Surrogate-model predictions

With estimated r²SCAN, we obtain for Au migration by the vacancy mechanism in SiC (space group F-43m) (3C, on Si's site, paired with a vacancy of Si, charge -1) a migration barrier of 4.82 eV.